Machine-learning estimates, not calculations

{"formula": "CrB-type TaB(111) deposited on fcc Ag(100)", "xc": "ML-estimated r2SCAN+rVV10", "work of separation (WoS) [J m⁻²]": 2.76}
{"formula": "fcc Cu(100) deposited on chalcopyrite AgAlTe2(110)", "xc": "ML-estimated r2SCAN+rVV10", "remark": "this method failed a lab check: work of separation", "work of separation (WoS) [J m⁻²]": 1.42}